Surrogate-model predictions for real and hypothetical materials (not simulated directly).

Calculations on Zr29.9La4.1O66 glass with ML-r2SCAN with HSE06's shift (remark: a learned potential made the glass; this method failed a lab check) yield an estimated E_g (Tauc) of 5.12 eV. With an ML model of a dielectric-dependent hybrid + spin-orbit coupling, we obtain for the interface of La0.5Y0.5Al0.25In0.75O3 with KxAg1−xTaO3 (x = 0.5) (substrate: KTa0.5Nb0.5O3(001)) (remark: this method failed a lab check) a barrier height for electrons going from La0.5Y0.5Al0.25In0.75O3 to K0.5Ag0.5TaO3 of -1.56 eV. With ML-r2SCAN, we obtain for NaZn13-type BaCu13 (remark: without LO-TO splitting) a highest Γ-point phonon frequency of 265 cm⁻¹. With ML-r2SCAN, we obtain for the Li3Mg2ZnAs3 (001) surface [I-4m2] a surface energy of 0.60 J/m^2.